{"formula": "KCdB3O6(11-2) surface", "sg": "#15", "case": "from the bulk band edges", "xc": "ML-HSE", "valence band maximum below the vacuum level [eV]": 7.5}
{"formula": "C6H12O(100) surface", "sg": "#7", "case": "from the bulk band edges", "xc": "ML-HSE", "valence band maximum below the vacuum level [eV]": 6.6}
{"formula": "NaNd2NpO6", "sg": "I-4", "case": "(001) surface, from the bulk band edges", "xc": "ML-r²SCAN", "remark": "4f levels left out", "valence band maximum below the vacuum level [eV]": 3.7}
{"formula": "Ta2O5(100) surface", "sg": "#15", "case": "from the bulk band edges", "xc": "ML-HSE", "valence band maximum below the vacuum level [eV]": 8.9}
{"formula": "HgZnS2(100) surface", "sg": "#62", "case": "from the bulk band edges", "xc": "ML-HSE", "valence band maximum below the vacuum level [eV]": 6.3}
{"formula": "Ag14Sn7GeTe14S9(1-12) surface", "sg": "#2", "case": "from the bulk band edges", "xc": "ML-HSE", "valence band maximum below the vacuum level [eV]": 5.7}
{"formula": "emplectite BiCuS2(100) surface", "case": "from the bulk band edges", "xc": "ML-r²SCAN", "valence band maximum below the vacuum level [eV]": 4.5}
{"formula": "FeAsSe(11-1) surface", "sg": "#4", "case": "from the bulk band edges", "xc": "ML-HSE", "valence band maximum below the vacuum level [eV]": 5.5}